# Approximate values from a learned model for known or invented materials (not calculations)

ML-DFT (r2SCAN) gives Pd9PtBi2 [#123] an estimated band gap of 0.00 eV.